Surrogate-model predictions

Task: estimate the ML-DFT-HSE06 result for Ca on Ga's site next to interstitial Na in wurtzite GaN (P63mc) (remark: shallow levels aren't counted).
Answer: transition level below conduction band (+1/0) 3.01 eV

Task: estimate the ML-estimated DFT-HSE06 result for the zirconium-magnesium pair (Zr_i–Mg_Hf) in ordered Hf0.5Zr0.5O2 (Pc) (ordered alloy) (remark: shallow levels aren't counted).
Answer: transition level below conduction band (+3/+2) 5.45 eV